A fitted model's guesses for possibly hypothetical materials

Formula	Space group	System	Functional	Vacuum work function [eV]
orthorhombic Ba$_{6}$Fe	Cmcm, #63	(001) surface plane	ML-r2SCAN meta-GGA	2.3
monoclinic Al$_{2}$Ti$_{3}$Si$_{4}$	C2, #5	(20$\bar{1}$) surface plane	ML-r2SCAN meta-GGA	4.2
tetragonal Ni$_{9}$Fe$_{14}$GaInCr$_{7}$	I4/mmm, #139	(110) surface plane	ML-r2SCAN meta-GGA	4.4
Ba2MgIr4Si4	Cmcm	(023) surface	ML-r2SCAN meta-GGA	3.1
Cu3Sc2Pb3	P63/mcm	(11-22) surface	ML-r2SCAN meta-GGA	4.0
hexagonal WAu$_{3}$Ho$_{3}$Si$_{2}$	P$\bar{6}$2m, #189	(20$\bar{2}$1) surface plane	ML-r2SCAN meta-GGA	3.8
tetragonal AlNaPr$_{2}$	P4/mmm, #123	(110) surface plane	ML-r2SCAN+rVV10	2.9
monoclinic SnNi$_{9}$V$_{3}$Tb$_{3}$	P2$_{1}$, #4	(102) surface plane	ML-r2SCAN meta-GGA	3.7
tetragonal AlNb$_{4}$Ti	P4/mmm, #123	(110) surface plane	ML-DFT-LDA	4.7
orthorhombic Al$_{2}$Ta	Immm, #71	(101) surface plane	ML-r2SCAN meta-GGA	4.5
orthorhombic PtZr$_{2}$GeSi$_{3}$	Cmcm, #63	(151) surface plane	ML-r2SCAN meta-GGA	4.3
orthorhombic InRh$_{5}$Y$_{6}$	Immm, #71	(100) surface plane	ML-r2SCAN meta-GGA	3.5
Mg2VRh5B2	P4/mbm	(201) surface	ML-r2SCAN meta-GGA	4.4
Zr14Ta3C16O2	P-3m1	(0001) surface	ML-r2SCAN meta-GGA	5.4
tetragonal Hf$_{3}$As$_{2}$	P4$_{2}$/mnm, #136	(211) surface plane	ML-r2SCAN meta-GGA	3.8
monoclinic ordered Ba$_{0.25}$Ca$_{1.75}$N	P2$_{1}$/m, #11	(10$\bar{1}$) surface plane	ML-DFT (PBEsol)	2.6